Machine-learning estimates, not calculations

Crystal  Functional  Remark  Ideal work of separation [J m-2]
film of tetragonal Mo₂N(100) on trigonal BaMg₂P₂(0001)  ML-r²SCAN+rVV10  this method failed a lab check: work of separation  1.58
film of TiSi₂(010) (Cmcm) on β-CdUO₄(010)  ML-r²SCAN+rVV10  this method failed a lab check: work of separation  2.09